Learned estimates of DFT results for possibly hypothetical materials:

Compound & Symmetry & Functional & Result \\
\hline
MnIr2Si2 & I4/mmm & ML-DFT (r2SCAN) & reflectance (450 nm) 46.1 % \\
MgPd5Cu2 & I4/mmm & ML-DFT (r2SCAN) & hydrostatic bulk modulus 157 GPa \\
cubic SrTiO3(110) on a cubic ScPdSb(110) substrate & - & ML-r2SCAN+rVV10 & interface dipole -0.30 eV \\
C2H8Cl3NSn & Pna21 & ML-r2SCAN + SOC & r2SCAN gap with the coupling 3.96 eV \\